Values estimated by a neural network for materials that may not exist (not first-principles results):

ML-r²SCAN+rVV10 predicts that amorphous Si51Ga49 oxide (remark: a learned potential made the glass) has a Young's modulus of 69 GPa.